According to ML-r2SCAN+rVV10, the Sn(100)/ML SnSe2 contact has a unrelaxed work of separation of 0.70 J/m².
According to ML-DFT-r2SCAN, Au8I3Cl21 in Pnnn has a mean electron effective mass of 1.83 electron masses.
According to ML-HSE06 + spin-orbit coupling, Al0.0625Ga0.9375As/Al0.4375Ga0.5625As0.4375P0.5Sb0.0625 on GaAs(001) (remark: this method failed a lab check) has a hole barrier from the first layer into the second of 0.27 eV.
According to an ML model of a dielectric-dependent hybrid + spin-orbit coupling, the β-Al1.25In0.5Ga0.25O3–β-AlIn0.25Ga0.75O3 heterointerface, (010) orientation, at the in-plane lattice constant of β-Ga2O3 (remark: this method failed a lab check) has an electron barrier from the first layer into the second of 0.23 eV.
According to ML-r2SCAN and r2SCAN+rVV10, Ge8Se7S in Cc has a static dielectric constant of 19.2.
According to ML-DFT-r2SCAN, Zr11Sn7O20 in C2/m has a bulk modulus of 101 GPa.
At the ML-DFT-r2SCAN level, Ce2SiGe2Mo5 in P4/mbm shows a shear modulus of 77 GPa.
At the ML-r2SCAN+rVV10 level, amorphous Sn49Co33In18 oxide (remark: a learned potential made the glass) shows a formation energy of -1.77 eV/atom.
At the ML-r2SCAN+rVV10 level, BiGaO2(100) surface in Pna21 shows a surface energy of 0.66 J/m².
According to ML-DFT-r2SCAN, Co2Bi3RuO9 in P-1 has an electronic permittivity of 8.6.
According to an ML model of a dielectric-dependent hybrid + spin-orbit coupling, PbTiO3/BaSn0.25Ti0.75O3 on K0.5Ag0.5NbO3(001) (remark: this method failed a lab check) has a hole barrier from the first layer into the second of 1.16 eV.
At the ML-r2SCAN+U level, BaSrGa4O8 in I4132 shows a mean electron effective mass of 0.37 electron masses.